Estimated by a model fitted to DFT

1. Pm-3m PrMg (100)/Pm-3m HfIr3 (111) interface: ML-predicted r²SCAN+rVV10 ideal work of separation 3.52 J/m²
2. R-3c Ni3C (10-14)/P213 CoSi (100) interface: ML-predicted r²SCAN+rVV10 ideal work of separation 4.2 J/m²